Neural-network predictions (not simulated directly)

Y2ScAg [Imm2] by ML-r2SCAN => plasma frequency 2.87 eV
Mg2Pt2Bi [C2/c] by ML-r2SCAN => plasma frequency 3.90 eV
YLuZnAl2 [I4mm] by ML-r2SCAN => plasma frequency 3.97 eV
Pt9Al2Sn [P4/mmm] by ML-r2SCAN => plasma frequency 3.13 eV
Sr2LaRh4As3 [Pm] by ML-r2SCAN => plasma frequency 2.38 eV
TaP [P63/mcm] by ML-r2SCAN => plasma energy in r2SCAN 3.56 eV
Sr2Rh4GaSn3 [P-4m2] by ML-r2SCAN => plasma frequency 3.84 eV
LaTi3Nb2Sb6P8 [Immm] by ML-r2SCAN => plasma frequency 2.54 eV
Ca2AgS2F2 [I4/mmm] by ML-r2SCAN => plasma frequency 3.23 eV
Ag4CoNi [P21/m] by ML-r2SCAN => plasma frequency 5.21 eV
Ir2FeAu [P4/mmm] by ML-r2SCAN => plasma frequency 5.05 eV
SrCu2Ni2Pd [R-3m] by ML-r2SCAN => plasma frequency 3.45 eV
Ba2PdCu [R3m] by ML-r2SCAN+rVV10 => plasma frequency 3.06 eV
Zn3In10Ni5B6 [Pm] by ML-r2SCAN => plasma frequency 4.21 eV
Ir10SnP3 [P-3m1] by ML-r2SCAN => plasma frequency 3.99 eV
La10Ag3Po2 [P3m1] by ML-r2SCAN => plasma frequency 1.47 eV
Ba6Mg2NSb [Fm-3m] by ML-r2SCAN+rVV10 => plasma frequency 2.06 eV
YMg3Ga2Ag6Pt8 [P-4m2] by ML-r2SCAN => plasma frequency 4.72 eV
Sr2LaSc9 [R-3m] by ML-r2SCAN => plasma frequency 1.58 eV
Ca2Mg3Al [R-3m] by ML-r2SCAN => plasma frequency 4.99 eV
Sr2IrAgC [P4/mmm] by ML-r2SCAN => plasma frequency 4.44 eV
IrFeRuSi2 [I-4m2] by ML-r2SCAN => plasma frequency 3.62 eV
NaMgCuSi [Pmn21] by ML-r2SCAN => plasma frequency 2.65 eV
Rh3Al2S [I4/mmm] by ML-r2SCAN => plasma frequency 4.10 eV